ML estimates for real and hypothetical materials (not first-principles results):

Compound, Symmetry, System, Method, Migration energy [eV]
Co3As, "Pm-3m, no. 221", "cobalt vacancy (V_Co) diffusion, path: the easiest", ML-r2SCAN on a learned potential's paths, 1.13
Fe5In8, I-43m, "In migration by the vacancy mechanism, path: the easiest", ML-r2SCAN on a learned potential's paths, 0.30
AlGa3N4, "P-43m, no. 215", "aluminum hopping between interstitial positions, ion charge: 3, path: the easiest", ML-HSE06 on a learned potential's paths, 2.08
Zn2IrSr2, "C2/m, no. 12", "strontium vacancy (V_Sr) diffusion, path: the easiest", ML-r2SCAN on a learned potential's paths, 0.60
BaGd2O4, Fd-3m, "Gd migration by the vacancy mechanism, charge: 2, path: the easiest", ML-r2SCAN+U on a learned potential's paths, 2.17
Li3KGeO4, "P-1, no. 2", "oxygen vacancy (V_O) diffusion, ion charge: -2, path: the easiest", ML-r2SCAN on a learned potential's paths, 0.72
MnCrF6, "R-3, no. 148", "fluorine vacancy (V_F) diffusion, ion charge: -1, path: the easiest", ML-r2SCAN on a learned potential's paths, 0.71
BaO2, "I4/mmm, no. 139", "barium vacancy (V_Ba) diffusion, ion charge: 2, path: the easiest", ML-HSE06 on a learned potential's paths, 1.09